Surrogate-model predictions

## Ca(001) in contact with OsB2(110) (ruthenium diboride type)
estimated r2SCAN+rVV10 results
remark: this method has passed no lab check, and failed one on pairs that react
reversible work per unit area to separate the interface into two free surfaces: 2.53 J/m^2

## hexagonal Zr2InN(10-10)/hexagonal Hf5Ge3(10-11)
estimated r2SCAN+rVV10 results
work per unit area to separate the interface into two free surfaces: 1.87 J/m^2

## Hf(0001) in contact with IrO2(101) (rutile type)
estimated r2SCAN+rVV10 results
remark: this method has passed no lab check, and failed one on pairs that react
reversible work per unit area to separate the interface into two free surfaces: 6.34 J/m^2

## tetragonal Nb5Se4(110)/trigonal Hf2N2S(01-11)
estimated r2SCAN+rVV10 results
remark: this method failed a lab check: work of separation
work per unit area to separate the interface into two free surfaces: 1.5 J/m^2

## Ccce AuSn4(010) on Fm-3m VN(100)
estimated r2SCAN+rVV10 results
work per unit area to separate the interface into two free surfaces: 0.93 J/m^2

## orthorhombic Pt2Ge3(201)/orthorhombic Sr3GeO(010)
estimated r2SCAN+rVV10 results
remark: this method failed a lab check: work of separation
work per unit area to separate the interface into two free surfaces: 1.54 J/m^2

## orthorhombic Nb2B3(010)/tetragonal MgF2(110)
estimated r2SCAN+rVV10 results
remark: this method failed a lab check: work of separation
work per unit area to separate the interface into two free surfaces: 0.87 J/m^2

## P4/mmm PdHg(110) on P6/mmm MgB2(0001)
estimated r2SCAN+rVV10 results
work per unit area to separate the interface into two free surfaces: 2.54 J/m^2

## Fd-3m YNi2(111) on C2/c GdNbO4(010)
estimated r2SCAN+rVV10 results
remark: this method failed a lab check: work of separation
work per unit area to separate the interface into two free surfaces: 1.85 J/m^2

## Ca(111) in contact with CaSnO3(001) (orthorhombic perovskite type)
estimated r2SCAN+rVV10 results
remark: this method failed a lab check: a work of adhesion's change between two substrates
reversible work per unit area to separate the interface into two free surfaces: 3.23 J/m^2

## cubic HfW2(100)/cubic Cu3NbS4(110)
estimated r2SCAN+rVV10 results
remark: this method failed a lab check: work of separation
work per unit area to separate the interface into two free surfaces: 2.68 J/m^2

## P2/c YTaO4(001) on I4/mmm CaO2(001)
estimated r2SCAN+rVV10 results
work per unit area to separate the interface into two free surfaces: 0.86 J/m^2

## Pnma Ir3Si4(100) on Fm-3m LiBr(110)
estimated r2SCAN+rVV10 results
remark: this method failed a lab check: work of separation
work per unit area to separate the interface into two free surfaces: 0.5 J/m^2

## hexagonal RhTe(10-11)/cubic Al(110)
estimated r2SCAN+rVV10 results
work per unit area to separate the interface into two free surfaces: 2.78 J/m^2

## tetragonal Mo5Ge3(100)/orthorhombic TiGe2(111)
estimated r2SCAN+rVV10 results
work per unit area to separate the interface into two free surfaces: 2.6 J/m^2

## cubic Co2FeAl(110)/hexagonal Tc(10-11)
estimated r2SCAN+rVV10 results
work per unit area to separate the interface into two free surfaces: 5.21 J/m^2

## hexagonal Cd(0001)/rhombohedral KDyS2(10-14)
estimated r2SCAN+rVV10 results
remark: this method failed a lab check: work of separation
work per unit area to separate the interface into two free surfaces: 0.56 J/m^2

## tetragonal TiAl3(112)/tetragonal CaZnF4(001)
estimated r2SCAN+rVV10 results
remark: this method failed a lab check: work of separation
work per unit area to separate the interface into two free surfaces: 1.14 J/m^2

## orthorhombic Pd3Te2(010)/tetragonal Ag2ZnSnS4(001)
estimated r2SCAN+rVV10 results
remark: this method failed a lab check: work of separation
work per unit area to separate the interface into two free surfaces: 0.95 J/m^2

## Au(001) in contact with NaTaO3(120) (orthorhombic perovskite type)
estimated r2SCAN+rVV10 results
remark: this method failed a lab check: a work of adhesion's change between two substrates
reversible work per unit area to separate the interface into two free surfaces: 0.59 J/m^2

## orthorhombic ZrSi2(021)/orthorhombic ZrGe2(010)
estimated r2SCAN+rVV10 results
work per unit area to separate the interface into two free surfaces: 2.35 J/m^2

## orthorhombic YCuS2(001)/hexagonal ZnS(0001)A
estimated r2SCAN+rVV10 results
work per unit area to separate the interface into two free surfaces: 0.95 J/m^2

## cubic NdHg(111)/rhombohedral Cs2O(0001)
estimated r2SCAN+rVV10 results
remark: this method failed a lab check: work of separation
work per unit area to separate the interface into two free surfaces: 0.39 J/m^2

## hexagonal ThNi2(0001)/cubic Pb(100)
estimated r2SCAN+rVV10 results
work per unit area to separate the interface into two free surfaces: 2.38 J/m^2

## R-3m Y2C(10-14) on P6222 TaGe2(10-11)
estimated r2SCAN+rVV10 results
work per unit area to separate the interface into two free surfaces: 2.84 J/m^2

## orthorhombic Pd3S(111)/cubic Be2C(111)
estimated r2SCAN+rVV10 results
remark: this method failed a lab check: work of separation
work per unit area to separate the interface into two free surfaces: 2.32 J/m^2

## cubic Ta(100)/tetragonal Bi2O2Se(112)
estimated r2SCAN+rVV10 results
remark: this method failed a lab check: work of separation
work per unit area to separate the interface into two free surfaces: 3.39 J/m^2

## Al(111) in contact with Y2Si2O7(110) (thortveitite type)
estimated r2SCAN+rVV10 results
remark: this method failed a lab check: a work of adhesion's change between two substrates
reversible work per unit area to separate the interface into two free surfaces: 1 J/m^2

## cubic SrTiO3(110)/orthorhombic MoO3(100)
estimated r2SCAN+rVV10 results
work per unit area to separate the interface into two free surfaces: 0.33 J/m^2

## tetragonal ZrSiO4(110)/cubic SrSe(100)
estimated r2SCAN+rVV10 results
work per unit area to separate the interface into two free surfaces: 0.54 J/m^2

## hexagonal ThNi2(0001)/cubic HoN(100)
estimated r2SCAN+rVV10 results
remark: this method failed a lab check: work of separation
work per unit area to separate the interface into two free surfaces: 2.37 J/m^2

## trigonal BaSb2O6(10-12)/tetragonal CoF2(100)
estimated r2SCAN+rVV10 results
work per unit area to separate the interface into two free surfaces: 0.83 J/m^2